Formula, Symmetry, Functional, Remark, Result
(1 1 -1)-oriented K7Mn2PdO27 surface, "P2_1/c, monoclinic", ML-r2SCAN meta-GGA, -, surface energy per unit area 0.20 J/m²
"Ga0.375In0.625As/Al0.75Ga0.25As0.0625Sb0.9375 heterojunction, pseudomorphic on GaAs(110)", -, ML-HSE06 + spin-orbit coupling, this method failed a lab check, valence band offset E_v(In0.625Ga0.375As) − E_v(Al0.75Ga0.25As0.0625Sb0.9375) -0.54 eV
Bi2W3O12, Pca21, ML-TASK, -, estimated E_g 3.17 eV
Cr3Ag on amorphous ZrO2, -, ML-r2SCAN meta-GGA, a learned potential made the glass; this method failed a lab check, effective work function 3.97 eV